# Properties predicted by machine learning for real and hypothetical materials

ML-r2SCAN gives YRh on AlGaN2(10-10) an interfacial energy σ of 0.2 J/m2.